Machine-learning estimates, not calculations

[surrogate r²SCAN+rVV10] cubic TaIr₃(111)/rhombohedral Cr₂O₃(01-12) stack (remark: this method failed a lab check: work of separation): interfacial work of separation = 2.7 J/m²
[surrogate r²SCAN+rVV10] R-3m LiPb(10-11) on P6/mmm YCu5(10-10): interfacial work of separation = 1.8 J/m²
[surrogate r²SCAN+rVV10] Sc(0001) on WB(112) (α-MoB structure) (remark: this method has passed no lab check, and failed one on pairs that react): interfacial work of separation = 4.1 J/m²
[surrogate r²SCAN+rVV10] hexagonal LaBr₃(11-20)/cubic InSb(100) stack: interfacial work of separation = 0.3 J/m²